| crystal | space group | functional | room-temperature resistivity [micro-ohm cm] |
|---|---|---|---|
| Ni3Fe5 | P4/mmm | ML-PBEsol | 4.43 |
| CoFe3Np2 | P63/mmc | ML-r2SCAN | 66 |
| Bi4Ni16ScZr3 | F-43m | ML-r2SCAN | 70 |
| Pr3P2 | R-3m | ML-PBEsol + spin-orbit coupling | 53 |
| Li4Mg2NiAl | Cmm2 | ML-r2SCAN | 9.8 |
| Pt6VAl6NbZr2 | P4/mmm | ML-PBEsol + spin-orbit coupling | 36.2 |
| Pt4Ni2Cu6Mn | C2/m | ML-PBEsol + spin-orbit coupling | 12.0 |
| PtNiSr2N | P4/mmm | ML-r2SCAN | 16.0 |
| MgPt4Ge12 | Im-3 | ML-PBEsol + spin-orbit coupling | 91 |
| TaRu4Ga3 | I4/mmm | ML-r2SCAN | 14.7 |
| Al2GaRu3 | Cmmm | ML-PBEsol | 8.7 |
| Ti2Al3B4Rh4Au6 | P2/m | ML-PBEsol | 30.8 |
| Er5GeS4 | I4/m | ML-PBEsol | 18.8 |
| Bi4Sn3Sc2Am4 | R3 | ML-PBEsol | 117 |
| ScTeS | Cmcm | ML-PBEsol + spin-orbit coupling | 30.7 |
| Ni11Mg5Sb4As3 | R3m | ML-r2SCAN | 30.0 |
| NiTa2 | I4/mmm | ML-r2SCAN | 20.1 |
| Sr2InBiP | P21/m | ML-PBEsol + spin-orbit coupling | 85 |
| In2HfN3 | Immm | ML-r2SCAN | 36.9 |
| Y3ScSb4 | Pm-3m | ML-PBEsol + spin-orbit coupling | 23.9 |
| Nb4TaLaB2C7 | P-6m2 | ML-PBEsol + spin-orbit coupling | 47 |
| Co3Ta4 | P6/mmm | ML-PBEsol + spin-orbit coupling | 48 |
| Fe2Sr | Imma | ML-r2SCAN | 52 |
| Fe4MnHfSi2B | I4/mmm | ML-r2SCAN | 61 |
| SbW3 | Fm-3m | ML-PBEsol + spin-orbit coupling | 19.3 |
| Pd2Hf3Sr | P6/mmm | ML-PBEsol + spin-orbit coupling | 67 |
| AgMg5Ba6 | Cmmm | ML-r2SCAN | 56 |
| SnGaLuPmGe2 | Cmmm | ML-r2SCAN | 28.6 |
| CaZrGe2Au | R-3m | ML-r2SCAN | 59 |
| Au2ScCa | Cccm | ML-PBEsol | 25.8 |
| Ga2Mn | P4/mmm | ML-PBEsol | 27.3 |
| CaPd | Cmcm | ML-r2SCAN | 13.7 |